The room-temperature ML-estimated workfunction for Cmce Sn0.9958Te0.0042 is approximately 4.4 eV.
The room-temperature ML-estimated band gap energy for FeGa₂.₂₉Al₀.₇₁ is approximately 0.33 eV.
The room-temperature ML-estimated volume per atom for CuH₃C₂PO₄ (space group Pmn2₁) is approximately 11.72 Å³.
The room-temperature ML-estimated lattice constant a for Na₉TmTe₆ [I4/mcm] is approximately 10.13 Å.